## NbO2Cl (2L)
ML-r2SCAN+rVV10 results
remark: this method failed a lab check
work of separation: 0.257 J/m²

## CdTeSe3 (2L)
ML-r2SCAN+rVV10 results
remark: this method failed a lab check
work of separation: 0.341 J/m²

## PtI4 (2L)
ML-r2SCAN+rVV10 results
remark: this method failed a lab check
work of separation: 0.267 J/m²

## VS2Cl2 (2L)
ML-r2SCAN+rVV10 results
remark: this method failed a lab check
work of separation: 0.223 J/m²